Machine-learned estimates follow: all values approximate what the named method would give, and none is a calculation or measurement. Some random noise has been added.

In this work, the defect-defect binding energy for Cr occupying one Ge site with Se occupying one Ge site as its nearest neighbour in SiGe, ordered as zinc blende (the real alloy is random) (remark: all defects neutral) at the ML-estimated HSE06 level is 1.54 eV.
The short answer is that the ML-estimated HSE06 pair dissociation energy (energy needed to split the neutral pair into isolated neutral defects) for O at a site normally held by Si and an interstitial Zn atom in adjacent positions in the SiGe (F-43m) lattice is 3.0 eV.
The predicted trapping energy (energy released when the neutral cluster binds one more neutral interstitial) for interstitial Pd held at a vacancy decorated with two Se on adjacent substitutional sites in silicon, using ML-estimated HSE06, is 2.6 eV.
Density functional theory with ML-estimated HSE06 puts the binding energy (drop in energy from two distant neutral defects to one neutral pair) for a single Al atom replacing Si and a single Cl interstitial side by side in Si at 1.30 eV.
The short answer is that the ML-estimated HSE06 neutral complex binding energy for Re at a site normally held by Ge as a nearest neighbour of the Zr_i defect in Ge (Fd-3m) is 2.35 eV.
When SiGe (F-43m) containing one Ga atom in place of a host Ge atom and an extra Au atom between lattice sites as nearest neighbours (remark: all defects neutral) is treated with ML-estimated HSE06, the pair binding energy is 1.0 eV.
For a complex of the Hf_Ge substitutional defect and Si occupying one Ge site at nearest-neighbour separation in Ge (Fd-3m) (remark: all defects neutral), the ML-estimated HSE06 defect-pair binding energy is 0.1 eV.
[ML-estimated HSE06] The pair binding strength (energy by which the neutral pair lies below its separate neutral constituents) for a complex of an interstitial Zn atom and a single As atom replacing Ge at nearest-neighbour separation in SiGe is 0.4 eV.
Turning to the defect in germanium made by adding the S_i defect to a monovacancy with one C substituted in its first shell, the ML-estimated HSE06 incremental binding energy (separate cluster and interstitial minus the combined complex, all neutral) amounts to 3.9 eV.
Note on a defect pair in SiGe with a single Sn atom replacing Si next to Ga occupying one Ge site (remark: all defects neutral): pair binding energy with ML-estimated HSE06 is about 0.41 eV.
System: a single Pd interstitial attached to a single Sb2V defect in Ge; functional: ML-estimated HSE06; capture energy (drop in energy on adding one neutral interstitial to the neutral cluster): 2.40 eV.
